Q: What does ML-r2SCAN+rVV10 give for Mn₁₃H₁₃N₃O₅ (space group P-1)?
A: The mean electron mass is 4 electron masses.